Learned estimates of DFT results for real and hypothetical materials (not calculations).

We ran ML-r2SCAN meta-GGA on Ti₃Pd₄In₄ (Immm, #71) and found that its position of the lowest plasmon resonance is 11.9 eV.

When TmMnRh₂ (Fm-3m, #225) is calculated with ML-r2SCAN meta-GGA, the position of the lowest plasmon resonance is 11.1 eV.

When CaSrZr (Pnma) is calculated with ML-r2SCAN meta-GGA, the position of the lowest plasmon resonance is 8.9 eV.

We ran ML-r2SCAN meta-GGA on Ba2NiAs8Pd5 (C2) and found that its position of the lowest plasmon resonance is 14.1 eV.

When ZrPd9Sn2 (P4/mmm) is calculated with ML-r2SCAN meta-GGA, the position of the lowest plasmon resonance is 13.3 eV.

When Y₂Pd₃Al (P-3m1, #164) is calculated with ML-r2SCAN meta-GGA, the position of the lowest plasmon resonance is 12.3 eV.

We ran ML-r2SCAN meta-GGA on La₂Al₂CrGa₄ (Pmmn, #59) and found that its position of the lowest plasmon resonance is 13.8 eV.

We ran ML-r2SCAN meta-GGA on Ta₁₀Fe₆B (P-31m, #162) and found that its position of the lowest plasmon resonance is 21.9 eV.

When Sc₂ZrNi₃Al₃ (Amm2, #38) is calculated with ML-r2SCAN meta-GGA, the position of the lowest plasmon resonance is 15.6 eV.

When Rh₂NbSn (I4/mmm, #139) is calculated with ML-r2SCAN meta-GGA, the position of the lowest plasmon resonance is 15.7 eV.

We ran ML-r2SCAN meta-GGA on ScMgAu2Ga2 (P-6m2) and found that its position of the lowest plasmon resonance is 13.0 eV.

We ran ML-r2SCAN meta-GGA on Sr₆Mg₂Ag₂Au₉ (Cmmm, #65) and found that its position of the lowest plasmon resonance is 8.7 eV.

When Er₄In₉Sb₃Se₃ (Pm-3m, #221) is calculated with ML-r2SCAN+rVV10, the position of the lowest plasmon resonance is 13.6 eV.

We ran ML-r2SCAN+rVV10 on Al₂₃O₇ (P3m1, #156) and found that its position of the lowest plasmon resonance is 14.8 eV.

When O2AuGa3 (P-6m2) is calculated with ML-r2SCAN meta-GGA, the position of the lowest plasmon resonance is 9.0 eV.

When N₃Al (Fm-3m, #225) is calculated with ML-r2SCAN meta-GGA, the position of the lowest plasmon resonance is 3.0 eV.

When Y₂Al₂PdAu (Pmma, #51) is calculated with ML-r2SCAN meta-GGA, the position of the lowest plasmon resonance is 13.5 eV.

We ran ML-r2SCAN meta-GGA on Ba3Mg3In10Rh2Au6 (Cm) and found that its position of the lowest plasmon resonance is 10.8 eV.

When LaIr₂Sn (Pmmn, #59) is calculated with ML-r2SCAN meta-GGA, the position of the lowest plasmon resonance is 13.3 eV.

We ran ML-r2SCAN meta-GGA on Ca3Au2As (P-3m1) and found that its position of the lowest plasmon resonance is 11.5 eV.

We ran ML-r2SCAN meta-GGA on LaSc₂Zn (P4/mmm, #123) and found that its position of the lowest plasmon resonance is 12.2 eV.

When Ca5CuCl2 (Pbam) is calculated with ML-r2SCAN meta-GGA, the position of the lowest plasmon resonance is 8.6 eV.

When Y5CS4 (I4/mmm) is calculated with ML-r2SCAN meta-GGA, the position of the lowest plasmon resonance is 7.4 eV.

When RhCu₆Au (P4/mmm, #123) is calculated with ML-r2SCAN meta-GGA, the position of the lowest plasmon resonance is 13.0 eV.